Approximate values from a learned model for materials that may not exist (not first-principles results).

Mg on AlGaSb2(001) by ML-DFT-r2SCAN → interface energy 0.07 J/m^2
Na on Ga2AsSb(001) by ML-DFT-r2SCAN → interface energy -0.85 J/m^2
α-FeSi2 on ZnTe(110) by ML-DFT-r2SCAN → interface energy 1.87 J/m^2
MoSi2 on BAs(001) by ML-DFT-r2SCAN → interface energy 1.88 J/m^2
Ga₂AsP (001)–CuAl interface by ML-DFT-r2SCAN → interface energy 1.03 J/m^2
PdSn4 on CdSe(0001) by ML-DFT-r2SCAN → interface energy 0.39 J/m^2
c-BN (001)–PdSn₄ interface by ML-DFT-r2SCAN → interface energy 4.60 J/m^2
c-BN (110)–TiN interface by ML-DFT-r2SCAN → interface energy 3.84 J/m^2
HfGa3 on Si(001), with segregated In by ML-DFT-r2SCAN → interface energy 1.09 J/m^2
α-Ga₂O₃ (11-20)–RhGe interface by ML-DFT-r2SCAN → interface energy 1.65 J/m^2
InGaP₂ (001)–TiIr₃ interface by ML-DFT-r2SCAN → interface energy 0.41 J/m^2
c-BN (110)–Ti₂In₅ interface by ML-DFT-r2SCAN → interface energy 3.28 J/m^2
CdSe (0001)–PtSi interface by ML-DFT-r2SCAN → interface energy 0.84 J/m^2
AuSn on ZnSe(110) by ML-DFT-r2SCAN → interface energy 0.70 J/m^2
GaN (10-10)–Au₂Bi interface by ML-DFT-r2SCAN → interface energy 1.16 J/m^2
Zr2Ni on InAlAs2(001) by ML-DFT-r2SCAN → interface energy -0.39 J/m^2